formula  symmetry  functional  result
Fe$_{17}$K$_{13}$O$_{32}$  I$\bar{4}$  ML-HSE06 hybrid DFT  estimated band gap 2.85 eV
AgAl5Te8  P-42m  ML-r2SCAN+rVV10  electron effective mass m* 0.44 m_e